Estimated by a model fitted to DFT

Q: What does ML-r²SCAN+rVV10 give for cubic SrZrO₃(100)/cubic LiI(110)?
A: The ideal work of separation (W_sep) is 0.8 J m-2.

Task: estimate the ML-r²SCAN+rVV10 result for cubic NdS(100)/rhombohedral NiS(112̄0).
Answer: ideal work of separation (W_sep) 1.9 J m-2

Q: What does ML-r²SCAN+rVV10 give for cubic V₃Sb(111)/cubic Ca(111)?
A: The ideal work of separation (W_sep) is 2 J m-2.

Q: What does ML-r²SCAN+rVV10 give for P-6m2 TaN(11-20) on Cmcm SrSn(010)?
A: The ideal work of separation (W_sep) is 2.2 J m-2.

Task: estimate the ML-r²SCAN+rVV10 result for orthorhombic Cu₂GeTe₃(010)/tetragonal ZnIn₂Te₄(100) (remark: this method failed a lab check: work of separation).
Answer: ideal work of separation (W_sep) 0.2 J m-2

Task: estimate the ML-r²SCAN+rVV10 result for tetragonal NbGa₃(001)/rhombohedral MoB₂(101̄4).
Answer: ideal work of separation (W_sep) 3.1 J m-2

Q: What does ML-r²SCAN+rVV10 give for cubic ZrO₂(110)/orthorhombic InOF(101)?
A: The ideal work of separation (W_sep) is 1.7 J m-2.

Q: What does ML-r²SCAN+rVV10 give for cubic Cu(111)/cubic PdCu₃(100)?
A: The ideal work of separation (W_sep) is 3.4 J m-2.